Estimated by a model fitted to DFT

1. CuS2(100)/ZnGa2O4(110) interface: ML-estimated r²SCAN+rVV10 (remark: this method failed a lab check: work of separation) work of separation 0.7 J/m²
2. P63/mmc Zn(0001) on I4/m Nb5Te4(110): ML-estimated r²SCAN+rVV10 work of separation 0.82 J/m²